Surrogate-model predictions

Calculations on LaRh2 (100) on Mg (10-10) with ML-r2SCAN+rVV10 yield an interfacial work of separation of 2.45 J/m².

With ML-r2SCAN+rVV10, we obtain for Fm-3m LaS(100) on Cmcm TaB(010) an interfacial work of separation of 2.26 J/m².

Calculations on Pt (001) on NiSi2 (111) (fluorite structure) with ML-r2SCAN+rVV10 (remark: this method has passed no lab check, and failed one on pairs that react) yield an interfacial work of separation of 4.39 J/m².

Calculations on PrPt2 (110) on ZrB2 (10-11) with ML-r2SCAN+rVV10 yield an interfacial work of separation of 3.39 J/m².

Calculations on F-43m AlP(100) on I-4 ZnGa2Se4(100) with ML-r2SCAN+rVV10 yield an interfacial work of separation of 1.04 J/m².

Calculations on TbAs (100) on Cd (0001) with ML-r2SCAN+rVV10 yield an interfacial work of separation of 0.83 J/m².

Calculations on V3Sn (110) on ZrTe (10-11) with ML-r2SCAN+rVV10 yield an interfacial work of separation of 3.3 J/m².

With ML-r2SCAN+rVV10, we obtain for Rh (001) on Zr-terminated SrZrO3 (010) (orthorhombic perovskite structure) (remark: this method failed a lab check: a work of adhesion's change between two substrates) an interfacial work of separation of 1.71 J/m².

Calculations on HfS2 (0001) on Rb2TeCl6 (111) with ML-r2SCAN+rVV10 yield an interfacial work of separation of 0.23 J/m².

Calculations on RbHoSe2 (10-14) on InAs (110) with ML-r2SCAN+rVV10 yield an interfacial work of separation of 0.49 J/m².

With ML-r2SCAN+rVV10, we obtain for TiRu (110) on Cu3Al (100) an interfacial work of separation of 4.04 J/m².

With ML-r2SCAN+rVV10, we obtain for LaYO3 (001) on InOF (101) an interfacial work of separation of 2.03 J/m².